Estimated by a model fitted to DFT

1. monoclinic HfO2, Mn on Hf's site next to interstitial Mn: ML-predicted HSE06 binding energy, neutral complex from neutral partners 3.56 eV